# Properties predicted by machine learning for materials that may not exist

We ran ML-HSE06 on a learned potential's paths on Cd$_\text{i}$ migration in ordered Zn$_{0.5}$Cd$_{0.5}$Te [P$\bar{4}$m2, tetragonal] (ion charge: 2, path: the easiest) and found that its migration energy barrier is 0.5 eV. We ran ML-r2SCAN+rVV10 on the bcc potassium (110)/orthorhombic yttrium fluoride (010) interface (remark: this method failed a lab check) and found that its interfacial work of separation is 0.3 J/m2. When Fe3O3(NbO4) [R3m] is calculated with ML-HSE, the predicted energy band gap is 3.6 eV. When the (130) surface of CrTi6S12 [C2/m] is calculated with an ML model of the study of adsorption in HSE06 (starting from r2SCAN+rVV10's structures), the HSE06 ΔE$_{ads}$(S) is 0.0 eV. We ran ML-r²SCAN on MgCaF$_4$ [P2$_1$/c, monoclinic] (remark: without LO-TO splitting) and found that its highest-frequency Γ mode without LO–TO splitting is 530 1/cm. When the (02$\bar{1}$) facet of Mo$_2$Y$_6$Sr$_3$Se$_{14}$S$_2$ [P$\bar{1}$, triclinic] (from the bulk band edges) is calculated with ML-r2SCAN+rVV10, the E$_{vac}$ − E$_{VBM}$ is 5.1 eV. When thallium(I) tellurite [P2$_1$/c, monoclinic] is calculated with ML-r2SCAN+rVV10, the effective hole mass is 2.3 m₀. When the (001) facet of Cr$_2$NiF$_{12}$ [P$\bar{1}$, triclinic] is calculated with ML-r2SCAN+rVV10, the E$_{vac}$ − E$_{VBM}$ is 9.1 eV.